Output of a DFT surrogate for materials that may not exist (not calculations)

ML-r2SCAN run on LaO6SbSr2 in R-3 finished: predicted band gap = 4.74 eV
ML-r2SCAN+rVV10 run on Al5BiMg3Te9 in P1 finished: CBM effective mass = 0.43 mₑ
ML-r2SCAN+U run on CoMnO5Si in P-1, Si–Mn antisite pair, charge: 0 finished: energy required to interchange two atoms on nearby lattice sites = 1.76 eV
ML-r2SCAN+rVV10 run on Cs4GeS6Si in Cm finished: average LTC at 300 K excluding isotope scattering, from r2SCAN Boltzmann transport calculations = 0.39 W m⁻¹ K⁻¹
ML-r2SCAN+rVV10 with HSE06 band edges run on Sr3AlAs3 in Cmce, Nd on Sr's site, in the growth that favours it most (remark: further charges may be stable) finished: midgap formation energy = 0.44 eV
an ML model of a dielectric-dependent hybrid + spin-orbit coupling run on K0.5Na0.5NbO3/BaTiO3 on KTa0.25Sb0.75O3(001) (remark: this method failed a lab check) finished: CBO (second layer relative to the first layer) = 0.38 eV
ML-r2SCAN run on CdS3Se3TeTl2 in P2_12_12_1 (remark: without LO-TO splitting) finished: highest-frequency Γ mode without LO–TO splitting = 341 cm^-1
ML-r2SCAN run on Cu5GaPt8RuZn in P-6m2 finished: heat of formation = -0.25 eV/atom
ML-r2SCAN+rVV10 run on a-Si-Al-O-N (cation ratio Si:Al = 57:43, N/(N+O) = 0.11) (remark: a learned potential made the glass) finished: ΔE_form = -2.79 eV/atom
ML-r2SCAN with HSE06's shift run on a-Si0.48P0.39Mg0.13Ox (remark: a learned potential made the glass; this method failed a lab check) finished: predicted Tauc band gap = 7.43 eV
ML-r2SCAN+rVV10 with HSE06 band edges run on Pm-3m TmIn3(100) on I4/mmm Sr4P2O(001) (remark: this method failed a lab check; 4f levels left out) finished: n-type barrier height = 0.19 eV
ML-r2SCAN+rVV10 run on Ag5F6Li12Sn10 in Imm2 finished: heat of formation = -1.21 eV/atom